Learned estimates of DFT results for real and hypothetical materials:

[ML-r2SCAN+rVV10] LiMg11RuAu5Al6O24 [P-1]: predicted band gap E_g = 0.89 eV
[ML-r²SCAN] (1 1 0) tetragonal Sc16Al47Si surface [I4/mmm]: surface energy γ = 1.42 J/m^2